Approximate values from a learned model (not calculations).

[ML-r2SCAN+rVV10] monolayer WS2 on Nb2CS2: W_ad (unrelaxed) = 0.33 J/m2
[ML-DFT (r2SCAN)] amorphous Ag58Se42 oxide (remark: a learned potential made the glass): static dielectric constant = 14.1